A fitted model's guesses for known or invented materials

ML-r²SCAN+rVV10 gives hexagonal GaN(10-10) covered by tetragonal BiOBr(001) (remark: this method failed a lab check) a work of separation per unit area of 0.39 J m-2.
ML-r²SCAN+rVV10 predicts that I-42m Ag2BaGeS4(001) on Fm-3m LaH2(111) (remark: this method failed a lab check) has a work of separation per unit area of 1.22 J m-2.
ML-r²SCAN+rVV10 predicts that rhombohedral CaSnF6(01-12) covered by cubic CsF(100) (remark: this method failed a lab check) has a work of separation per unit area of 0.31 J m-2.
ML-r²SCAN+rVV10 gives rhombohedral Ba3Nb2O8(0001) covered by TaN(11-20) (P-6m2) (remark: this method failed a lab check) a work of separation per unit area of 1.60 J m-2.
ML-r²SCAN+rVV10 predicts that hexagonal MoS2(0001) covered by cubic GdSb(100) (remark: this method failed a lab check) has a work of separation per unit area of 0.43 J m-2.
ML-r²SCAN+rVV10 predicts that P63/mmc SrCuAs(0001) on P212121 As2O5(101) (remark: this method failed a lab check) has a work of separation per unit area of 2.81 J m-2.
ML-r²SCAN+rVV10 gives cubic ThO2(111) covered by orthorhombic InPO4(001) (remark: this method failed a lab check) a work of separation per unit area of 1.33 J m-2.
ML-r²SCAN+rVV10 predicts that Pnma Sr2Sn(001) on Fm-3m Rh(100) (remark: this method failed a lab check) has a work of separation per unit area of 2.70 J m-2.
ML-r²SCAN+rVV10 predicts that Pcca BiGaO3(001) on Pm-3m KZnF3(100) (remark: this method failed a lab check) has a work of separation per unit area of 1.01 J m-2.
ML-r²SCAN+rVV10 predicts that Cmcm Hf3AlN(001) on R-3 CaSnO3(10-14) (remark: this method failed a lab check) has a work of separation per unit area of 3.08 J m-2.
ML-r²SCAN+rVV10 gives hexagonal MoTe2(0001) covered by TiO2(101) (I4_1/amd) (remark: this method failed a lab check) a work of separation per unit area of 0.32 J m-2.
ML-r²SCAN+rVV10 gives rhombohedral Te4O9(0001) covered by rhombohedral MoS2(0001) (remark: this method failed a lab check) a work of separation per unit area of 0.29 J m-2.
ML-r²SCAN+rVV10 predicts that hexagonal CdS(0001)A covered by cubic Co2MnSi(111) (remark: this method failed a lab check) has a work of separation per unit area of 2.18 J m-2.
ML-r²SCAN+rVV10 gives R-3m Bi2Te2S(0001) on I-42d AgGaTe2(103) (remark: this method failed a lab check) a work of separation per unit area of 0.18 J m-2.
ML-r²SCAN+rVV10 predicts that tetragonal MgGeP2(110) covered by cubic NiSi2(110) (remark: this method failed a lab check) has a work of separation per unit area of 1.46 J m-2.
ML-r²SCAN+rVV10 predicts that Fm-3m K2Te(111) on P3221 SiO2(10-10) (remark: this method failed a lab check) has a work of separation per unit area of 0.92 J m-2.
ML-r²SCAN+rVV10 gives R-3m Sr2NBr(10-14) on C2 BaTi2O5(10-1) (remark: this method failed a lab check) a work of separation per unit area of 1.39 J m-2.
ML-r²SCAN+rVV10 predicts that hexagonal CdSe(11-20) covered by cubic Li2Te(111) (remark: this method failed a lab check) has a work of separation per unit area of 0.41 J m-2.
ML-r²SCAN+rVV10 gives monoclinic ZnV2O6(201) covered by tetragonal Ti2N(210) (remark: this method failed a lab check) a work of separation per unit area of 3.73 J m-2.
ML-r²SCAN+rVV10 gives P-3m1 CaI2(0001) on Fd-3m Si(100), fit 3 (remark: this method failed a lab check) a work of separation per unit area of 0.23 J m-2.
ML-r²SCAN+rVV10 gives tetragonal SnO2(110) covered by cubic KH(110) (remark: this method failed a lab check) a work of separation per unit area of 1.36 J m-2.
ML-r²SCAN+rVV10 predicts that cubic La2Zr2O7(110) covered by rhombohedral ZnTiO3(0001) (remark: this method failed a lab check) has a work of separation per unit area of 1.26 J m-2.
ML-r²SCAN+rVV10 gives I4/mcm Mo5Ge3(110) on P63/mmc WB2(0001) (remark: this method failed a lab check) a work of separation per unit area of 4.96 J m-2.
ML-r²SCAN+rVV10 gives tetragonal GeO2(101) covered by trigonal MgCl2(0001) (remark: this method failed a lab check) a work of separation per unit area of 0.25 J m-2.